Compound & Space group & Functional & Optical anisotropy Δn \\
\hline
rhombohedral ZnGaPS & R3m, #160 & ML-r²SCAN & 0.047 \\
rhombohedral InSc(BO$_3$)$_2$ & R-3, #148 & ML-r²SCAN & 0.098 \\
triclinic CuIrF$_6$ & P-1, #2 & ML-HSE06 & 0.118 \\
tetragonal As$_2$GaPN$_4$ & I-4, #82 & ML-r²SCAN & 0.049 \\
orthorhombic CsNO$_3$ & Pnma, #62 & ML-r²SCANh, of the electrons alone, at long wavelengths & 0.064 \\
cubic SiCF$_8$ & P-43m, #215 & ML-HSE06 & 0.001 \\
monoclinic Fe(LaF$_4$)$_2$ & C2/c, #15 & ML-r²SCAN+U and HSE06 & 0.028 \\
tetragonal Ag$_2$PdF$_4$ & I4/mmm, #139 & ML-HSE06 & 0.047 \\
triclinic Sc$_9$PO$_{20}$ & P1, #1 & ML-HSE06 & 0.066 \\
orthorhombic BaV$_2$O$_6$ & C222, #21 & ML-r²SCAN & 0.099 \\
rhombohedral Ba$_2$HfSe$_3$Po & R-3, #148 & ML-HSE06 & 0.106 \\
tetragonal ordered Ba$_{0.5}$Sr$_{0.5}$Be$_2$N$_2$ & I4/mcm, #140 & ML-HSE06 & 0.094 \\
trigonal Mg$_{10}$(PO$_4$)$_6$S & P-3, #147 & ML-HSE06 & 0.007 \\
monoclinic Ag(C$_8$H$_6$ON$_4$S)(PF$_6$) & Cm, #8 & ML-HSE06 & 0.287 \\
Gd3Zr5O16 & P2 & ML-HSE06 & 0.294 \\
orthorhombic BaHgTe$_2$ & Pnma, #62 & ML-r²SCAN and r²SCAN+rVV10 & 0.352 \\
triclinic KFeSi$_3$O$_8$ & P-1, #2 & ML-r²SCAN & 0.033 \\
trigonal BaMg$_2$Sb$_2$ & P-3m1, #164 & ML-HSE06 & 0.036 \\
Cs8Na4GaB3P8 & P31m & ML-HSE06 & 0.227 \\
Ba4Al6O12Se & C2221 & ML-r²SCAN & 0.008 \\
cubic Sc$_2$Hf$_2$O$_7$ & Fd-3m, #227 & ML-r²SCAN0, of the electrons alone, at long wavelengths & 0.002 \\
monoclinic Mg$_5$MnO$_6$ & C2/m, #12 & ML-r²SCAN+U and HSE06 & 0.004 \\
tetragonal Ca$_2$ZnN$_2$ & I4/mmm, #139 & ML-HSE06 & 0.411 \\
monoclinic NaLaTi$_2$Si$_2$O$_{10}$ & C2, #5 & ML-HSE06, of the electrons alone, at long wavelengths & 0.115 \\
Ba2SnO4 & Pbam & ML-r²SCAN, of the electrons alone, at long wavelengths & 0.076 \\
Ca6TeSe5 & C2/m & ML-HSE06 & 0.001 \\
rhombohedral Ba$_2$CoAl$_6$O$_{12}$ & R-3, #148 & ML-r²SCAN+U and HSE06 & 0.017 \\
monoclinic Na$_3$Y(BO$_3$)$_2$ & P2$_1$/c, #14 & ML-r²SCAN & 0.053 \\
orthorhombic GeN & Pca2$_1$, #29 & ML-HSE06 & 0.169 \\
trigonal Pr$_2$S$_2$(CN$_2$) & P-3m1, #164 & ML-HSE06 & 0.270 \\
rhombohedral CuSi$_4$Pb$_2$O$_{11}$ & R3m, #160 & ML-HSE06 & 0.031 \\
orthorhombic Ca$_2$WO$_4$ & Pbca, #61 & ML-r²SCAN+U and HSE06 & 0.094 \\